Learned estimates of DFT results for materials that may not exist (not first-principles results).

Calculations on SrSi₂Ag₂Se₄S (space group P4mm, no. 99) with ML-r²SCAN yield a minimum lattice thermal conductivity of 0.493 W/(m K).
Calculations on Sr₆Mg₂₃ (space group Fm3̄m, no. 225) with ML-r²SCAN yield a least unscreened plasma energy over polarisations of 2.57 eV.